Output of a DFT surrogate for possibly hypothetical materials (not first-principles results).

ML-HSE06 run on tetragonal Li₈N₂Te (#109), F_Te (remark: further charges may be stable) finished: E(0/−1) - E_VBM = 2.4 eV
ML-DD-RSH-CAM run on monoclinic Sc₂Te₂O₇ (#12), Rh_Sc (remark: further charges may be stable) finished: E(0/−1) - E_VBM = 3.0 eV